Estimates, from a fitted model

For each compound: ML-estimated highest optical phonon frequency [cm⁻¹]; ML-estimated melting point [kelvins]; ML-estimated Debye temperature Θ_D [K]; ML-estimated volume per atom [Å³ per atom]
YGa$_{3}$Fe$_{4}$O$_{12}$ 720 1600 583 10.4
La$_{2}$NaO$_{4}$ 560 1800 355 15.8
NiRbGe$_{2}$ 330 910 200 26
ZrTe$_{2}$O$_{8}$ 910 1500 489 12.3
InAsZn$_{3}$ 220 650 211 21
MoCoO7P 1200 1200 388 12.9
Rb3V3Se8O27 960 760 272 15.3
Sm6Ce3I19 150 1100 128 39